Machine-learning estimates, not calculations

ML-r2SCAN+rVV10 gives P42/mnm MoO2(100) on Fm-3m LaS(100) a work of separation of 1.94 J/m².